Rough figures, taken from calculations and perturbed at random

Calculations on interstitially diffusing Au, q = -1 in α-Al2O3 with approximate r2SCAN (remark: In r2SCAN a form with the displaced host atom further from the guest, or the host further rearranged, lies up to 0.1 eV below the lowest compact form) yield an energy barrier for diffusion (excluding formation) (in all three dimensions) of 1.03 eV.